Estimates, from a fitted model

Columns: ML-estimated Debye temperature [kelvins]; ML-estimated melting point [K]; ML-estimated mean atomic volume [Å^3]; ML-estimated Young's modulus [gigapascals]
EuRu2Sn2 = 224, 1605, 21, 109
KLaSc2S5 = 320, 1699, 24, 77
AlPMo = 514, 1981, 14.4, 260
ErMnSi3 = 441, 1539, 15.9, 195
Zr3V7 = 237, 1699, 16.9, 62
PbTe0.83Se0.17 = 167, 1173, 32, 61
Fe0.99Yb0.01Se0.963 = 201, 1257, 19.3, 48.8
V16Co2Au = 415, 1581, 13.6, 189
NdGa8Cu4 = 354, 1039, 15.6, 142
cubic TiNb2Au (Im-3m) = 264, 1879, 17.3, 157
Cs2Pt3Se4 = 110, 1157, 29, 20.0
B2CCaFe2 = 567, 1749, 11.0, 209
ScBRh (P-62m) = 440, 1771, 13.1, 222
Li4Zr2Ge3O12 = 538, 1650, 11.6, 143
BiP3Ru2 = 435, 1476, 16.5, 249
Yb2Cr2Ge3 = 267, 1444, 18.4, 120
Nb11Zn2Se8 = 303, 1812, 18.6, 143
Sb2O2.8S0.2 = 253, 888, 17.1, 49.4
SrZn3 = 271, 981, 22, 71
SiMoC2 = 620, 2078, 10.9, 303
CuTe0.55Rh2Se3.45 = 194, 1197, 19.5, 68
Li3PrSb2 = 296, 1442, 22, 76
Zn2S2O7 = 428, 1004, 11.8, 88
Hf3Ge2Te6 = 185, 1372, 27, 62